ML estimates for possibly hypothetical materials

When ordered Rb$_{3.75}$Na$_{1.25}$ScBi$_{4}$ [Pmma, No. 51] is calculated with ML-r²SCAN+rVV10, the bulk modulus B is 18 GPa.

We ran ML-r²SCAN+rVV10 with HSE06 band edges on a film of Ni(001) on CaTiO$_{3}$(100) (orthorhombic perovskite structure) and found that its electron Schottky barrier is 0.2 eV.

We ran ML-r²SCAN+U on SrV(TiO$_{4}$)$_{2}$ [C2/m, No. 12] and found that its effective mass of electrons is 3 m0.

When the (001) W$_{2}$Si$_{3}$O$_{12}$ surface [Cccm, No. 66] is calculated with ML-r2SCAN, the valence band maximum below the vacuum level is 8.1 eV.

When the (01$\bar{1}$2) Ba$_{4}$Ti$_{3}$N$_{2}$O$_{7}$ surface [R$\bar{3}$c, No. 167] is calculated with ML-r2SCAN, the surface energy per unit area is 0.8 J/m².

When the (101) Al$_{8}$Cr$_{4}$In$_{9}$Se$_{3}$ surface [P4/mmm, No. 123] is calculated with ML-r²SCAN+rVV10, the surface energy per unit area is 0.9 J/m².

When Au$_{7}$Ni$_{3}$P$_{3}$S$_{5}$ [Pm, No. 6] is calculated with ML-r2SCAN, the predicted band gap E$_{g}$ is 0.0 eV.

We ran ML-r²SCAN+rVV10 on 27.4Al$_{2}$O$_{3}$–36.9ZnO–22.9HfO$_{2}$–12.7ZrO$_{2}$ glass (mol%) (remark: a learned potential made the glass) and found that its energy of formation is -3.0 eV/atom.

We ran ML-r²SCAN with HSE06 band edges on a barium monovacancy (V$_\text{Ba}$) in NaBaRhH$_{6}$ [F$\bar{4}$3m, No. 216] (remark: further charges may be stable) and found that its donor level (+1/0) above E$_{v}$ is 1.5 eV.

We ran ML-r²SCAN+rVV10 on Cs$_{3}$PaS$_{4}$ [Cmmm, No. 65] and found that its effective mass of electrons is 6 m0.

We ran ML-r2SCAN on a single iridium impurity atom in rhodium (Rh) and found that its solution energy relative to the elemental solute is 0.0 eV.

We ran ML-r²SCAN+rVV10 with HSE06 band edges on a film of NiAl(110) on BN(0001) (layered boron nitride structure) and found that its electron Schottky barrier is 3.7 eV.

We ran ML-PBEsol on ScIn$_{5}$ [Cmmm, No. 65] and found that its resistivity ρ at 300 K is 21 μΩ-cm.

When 55Al$_{2}$O$_{3}$–24.8MgO–15.5ZrO$_{2}$–4.7SiO$_{2}$ glass (mol%) is calculated with ML-r²SCAN+rVV10 (remark: a learned potential made the glass), the energy of formation is -3.2 eV/atom.

When a niobium-for-hafnium substitution (Nb$_\text{Hf}$) in tetragonal hafnium oxide (in the growth limit that most favours this defect) is calculated with ML-r²SCAN with HSE06 band edges (remark: further charges may be stable), the formation energy with the Fermi level at midgap is 0.4 eV.

When Pb$_{3}$Te$_{4}$ [R$\bar{3}$m, No. 166] is calculated with ML-r²SCAN+rVV10, the heat of formation is -0.3 eV/atom.